ML-r2SCAN predicts that Ca3Zn3(TeO6)(PO4)2 (P321) has a high-frequency relative permittivity of 3.10.
ML-r2SCAN gives K2Y2Zr3O10 (P21/c) a modulus of rigidity (G) of 48.7 GPa.
ML-r2SCAN on a learned potential's paths gives O migration by the interstitial mechanism in Ac2CuO4 (Cmcm) (charge: -2, path: the easiest) a migration energy ΔE_m of 1.14 eV.
ML-HSE06 + spin-orbit coupling predicts that the AlSb–In0.5625Ga0.4375As heterointerface grown on GaAs(001) (remark: this method failed a lab check) has a CBO (In0.5625Ga0.4375As − AlSb) of -0.36 eV.
ML-r2SCAN+rVV10 gives Ga9Cr6AsSe24 (No. 31) an effective mass of electrons of 4.2 m_e.
ML-r2SCAN+rVV10 predicts that the (001) C10H16Cu3N10Zn surface (No. 2) (from the bulk band edges) has an ionisation energy of 4.98 eV.
ML-r2SCAN+rVV10 predicts that HfSe2 monolayer/AuAl2(111) has a work of separation without relaxation of 0.69 J/m^2.
ML-HSE06 gives NbTiCaLiO6 (No. 7) (remark: without LO-TO splitting) a highest-frequency Γ mode without LO–TO splitting of 883 cm-1.
ML-HSE06 + spin-orbit coupling predicts that InAs0.875Sb0.125/AlSb on InP(001) (remark: this method failed a lab check) has a VBO (InAs0.875Sb0.125 − AlSb) of -0.12 eV.
ML-r2SCAN with HSE06's shift gives amorphous Sc67Ge22Si11 oxide (remark: a learned potential made the glass; this method failed a lab check) an estimated Tauc gap of 5.49 eV.
ML-r2SCAN gives sodium metazirconate (No. 12) an electronic dielectric permittivity ε_el (r2SCAN meta-GGA) of 3.37.
ML-r2SCAN+rVV10 gives amorphous Ti69Nb15Ge12Pt4 oxide (remark: a learned potential made the glass) a density of 4.28 g/cc.
ML-r2SCAN gives glassy Sn18.3Mg11.8Zr5.3Zn2.7O61.8 (remark: a learned potential made the glass) a dielectric constant κ (static) of 14.8.
ML-r2SCAN+rVV10 with HSE06 band edges predicts that As vacancy in HgGa4As4S (P63) (remark: further charges may be stable) has an E(+1/0) - E_VBM of 0.57 eV.
ML-r2SCAN gives As and Rh on each other's sites in Ti3Ni2Rh2As4 (Pm) (charge: 0) an energy cost of swapping two nearby atoms of 2.00 eV.
ML-DD-RSH-CAM predicts that K at the Ba position (KBa) in barium dititanate (No. 62) (remark: further charges may be stable) has an E(0/-1) - E_VBM of 1.91 eV.